Estimates, from a fitted model

# ML-estimated Debye θ [kelvin]
HfGePt2, 220
CsCr2As2, 220
Fe0.93In0.07, 400
CdCl, 160
Sc5Sb2.8Ru0.2, 310
Cu2ReH8N4O8F6, 250
LaSc12Ru4, 280
Ti1.6Ni2Sn1.4, 350
BaCrRuAs2, 260
AlSb2, 250
Ba2InReO6, 380
NaMg4As3 (R-3m), 320
Ta3Pt5B2, 270
La0.78Ho0.22, 150
TiNi2Ge, 310
NaFeP (P4/nmm), 380
Co3As2, 350
Al0.04O3Tl1.96, 250
YbH3As, 280
CuIr2S0.12O3.88 (P-3m1), 290
NbNi2Si, 300
LaFeAsO0.9F0.1, 310
SiO, 520
AgBaSSe2Y, 240
TmCu4Ni, 320
KAlS2, 260
Ba5Sb3, 160
Nd2Ga2P, 310
NdNiAsO, 280
Hf0.7Mn0.3Cr2, 400
La0.5Ce0.5Ga2Pd2, 210
BaBeGe, 280